Neural-network predictions (not simulated directly):

amorphous Al43Sr42Si15 oxide by ML-HSE06 hybrid DFT (remark: a learned potential made the glass) => estimated energy gap including band tails 4.93 eV
amorphous Ge21Ga17Sb10Se52 by ML-HSE06 hybrid DFT (remark: a learned potential made the glass) => estimated Eg excluding tail states 1.96 eV
Ta0.42Si0.32Al0.26O1.513N0.378 glass by ML-HSE06 hybrid DFT (remark: a learned potential made the glass) => estimated energy gap including band tails 3.72 eV
91.3SiO2–8.7Sc2O3 glass (mol%) by ML-r2SCAN meta-GGA (remark: a learned potential made the glass) => estimated energy gap including band tails 4.58 eV
Si0.64Y0.19Ta0.17O1.144N0.564 glass by ML-r2SCAN meta-GGA (remark: a learned potential made the glass) => estimated energy gap including band tails 2.82 eV
amorphous Si10Ge28Se62 by ML-r2SCAN+D3 (remark: a learned potential made the glass) => estimated Eg excluding tail states 1.76 eV
amorphous Sb72Ta28 oxynitride with 14% N by ML-r2SCAN meta-GGA (remark: a learned potential made the glass) => estimated energy gap including band tails 2.50 eV
amorphous Sb61Y34La5 oxynitride with 16% N by ML-HSE06 hybrid DFT (remark: a learned potential made the glass) => estimated energy gap including band tails 3.25 eV
Ge22As22S56 glass by ML-r2SCAN+D3 (remark: a learned potential made the glass) => estimated Eg excluding tail states 2.08 eV
96.4SiO2–3.6Sc2O3 glass (mol%) by ML-r2SCAN meta-GGA (remark: a learned potential made the glass) => estimated energy gap including band tails 4.99 eV
61.3Al2O3–38.7MgO glass (mol%) by ML-HSE06 hybrid DFT (remark: a learned potential made the glass) => estimated energy gap including band tails 4.96 eV
amorphous La41Al26Si25Ta8 oxide by ML-HSE06 hybrid DFT (remark: a learned potential made the glass) => estimated energy gap including band tails 5.51 eV
Sb30As15Se55 glass by ML-HSE06 hybrid DFT (remark: a learned potential made the glass) => estimated Eg excluding tail states 1.85 eV
Ge34Se54S12 glass by ML-HSE06 hybrid DFT (remark: a learned potential made the glass) => estimated Eg excluding tail states 2.26 eV
Si0.81Mg0.19O1.385N0.284 glass by ML-HSE06 hybrid DFT (remark: a learned potential made the glass) => estimated energy gap including band tails 4.76 eV
Ge43Sb57 glass by ML-r2SCAN+D3 (remark: a learned potential made the glass) => estimated Eg excluding tail states 1.07 eV
Ge6Si4As81S9 glass by ML-HSE06 hybrid DFT (remark: a learned potential made the glass) => estimated Eg excluding tail states 1.74 eV
As30Sb21Se24S25 glass by ML-HSE06 hybrid DFT (remark: a learned potential made the glass) => estimated Eg excluding tail states 2.07 eV
Si0.5Y0.3Sc0.2O1.251N0.333 glass by ML-HSE06 hybrid DFT (remark: a learned potential made the glass) => estimated energy gap including band tails 4.54 eV
amorphous Si58Sc42 oxide by ML-r2SCAN meta-GGA (remark: a learned potential made the glass) => estimated energy gap including band tails 4.30 eV
amorphous Ac54Si34Al12 oxide by ML-HSE06 hybrid DFT (remark: a learned potential made the glass) => estimated energy gap including band tails 5.36 eV
52.5SiO2–35.8MgO–11.7Al2O3 glass (mol%) by ML-r2SCAN meta-GGA (remark: a learned potential made the glass) => estimated energy gap including band tails 4.30 eV
Te36Se64 glass by ML-HSE06 hybrid DFT (remark: a learned potential made the glass) => estimated Eg excluding tail states 1.52 eV
Ge19As17Te43Se21 glass by ML-r2SCAN+D3 (remark: a learned potential made the glass) => estimated Eg excluding tail states 1.15 eV
amorphous S43Mg20Sc19Ta18 oxide by ML-r2SCAN meta-GGA (remark: a learned potential made the glass) => estimated energy gap including band tails 3.86 eV
Si0.94Mg0.06O1.534N0.271 glass by ML-HSE06 hybrid DFT (remark: a learned potential made the glass) => estimated energy gap including band tails 5.01 eV
Si₀.₅₈Mg₀.₄₂O₁.₄N₀.₁₂ glass by ML-r2SCAN meta-GGA (remark: a learned potential made the glass) => estimated energy gap including band tails 3.75 eV
As16Si6Te71Ge7 glass by ML-r2SCAN+D3 (remark: a learned potential made the glass) => estimated Eg excluding tail states 1.01 eV
Mg0.41Si0.27Al0.22Ti0.1O1.022N0.305 glass by ML-r2SCAN meta-GGA (remark: a learned potential made the glass) => estimated energy gap including band tails 2.74 eV
67.5SiO2–25.8Al2O3–6.6Sc2O3 glass (mol%) by ML-r2SCAN meta-GGA (remark: a learned potential made the glass) => estimated energy gap including band tails 4.34 eV
25Al2O3–38.7MgO–36.2SiO2 glass (mol%) by ML-HSE06 hybrid DFT (remark: a learned potential made the glass) => estimated energy gap including band tails 5.24 eV
amorphous Si56Sr44 oxynitride with 37% N by ML-HSE06 hybrid DFT (remark: a learned potential made the glass) => estimated energy gap including band tails 3.83 eV